Surrogate-model predictions

We ran ML-predicted r2SCAN+rVV10 on cubic HoTl (110) on a cubic LaCd (110) substrate and found that its work of separation per unit area is 2.03 J/m2.
When orthorhombic SrSnO3 (001) on a cubic ZrOS (110) substrate is calculated with ML-predicted r2SCAN+rVV10, the work of separation per unit area is 1.81 J/m2.